Estimates, from a fitted model

For each compound: ML-estimated bandgap [eV]; ML-estimated enthalpy of formation from the elements [eV/at.]; ML-estimated mean atomic volume [Å³/atom]; ML-estimated thermal conductivity [W/(m K)]
ReHO₄ 4.04 -1.4 13.43 2.61
Fe₂MnZnS₆ (P2₁/c) 0.94 -0.68 19.32 3.21
Cs2SnF6 7.80 -3.0 19.76 1.68
Li₃AgO₂ 3.12 -1.6 10.43 3.40
CsNdGeSe₄ (P2₁2₁2₁) 2.32 -1.3 31.4 0.68
CuGa0.2Al0.8O2 3.20 -2.2 10.41 5.5
LaAs0.8836P0.0564 0.40 -1.7 28.9 2.33
ordered Cd₀.₄Hg₀.₄Zn₀.₂Se (I4̄m2) 0.91 -0.53 27.0 0.96
Ge0.24Pb0.76Se 0.34 -0.44 27.7 0.80
GaSe₂ 1.96 -0.61 25.5 2.09
SrZr₃F₁₄ 8.25 -4.1 14.21 1.87
CeMg3P3 0.89 -1.1 22.0 3.18
P₀.₃As₀.₇Se 1.89 -0.11 27.0 1.17
Sr₂ZnSbN 1.04 -0.8 24.9 1.93
La₀.₇₅Ce₀.₂₅BrO 3.05 -3.3 21.4 1.93
Tl₂Se₃ (thallium(III) selenide) 1.08 -0.23 28.1 0.54
LiV₀.₀₇Ta₀.₉₃S₃ 1.13 -1.2 19.14 1.41
K₂.₉Cs₀.₁P 1.09 -0.39 35.8 0.94
NaCuPS3 2.61 -0.68 20.4 1.10
Rb2Bi4GeO9 2.99 -1.5 17.65 0.82
Nd₇I₉O₆ 4.19 -2.7 27.8 2.34
KSmTe₂ 2.19 -1.6 36.3 1.81
Sr6YbB3S12 2.40 -1.8 23.1 1.19
Ta₂Ag₃CuO₁₂ 1.45 -1.3 12.45 3.58
NiCr₂O₃.₄S₀.₆ (I4₁/amd) 2.00 -1.9 10.77 4.60
Bi2Zr1.8Ir0.2O7 (Fm-3m) 2.02 -2.5 13.68 1.67
Sr₃AlNb₃O₁₂ 4.05 -3.2 13.12 1.23
Na₄Zr₃Te₁₆ 0.76 -0.75 31.5 2.40
SrBaSO 3.67 -2.7 24.2 2.16
KNd₂Ag₃Te₅ 1.22 -1.0 30.5 0.61
ErSbS₄ 1.88 -1.1 23.4 1.53
ZnSe₀.₉₅Te₀.₀₅ 2.54 -0.8 23.0 8.3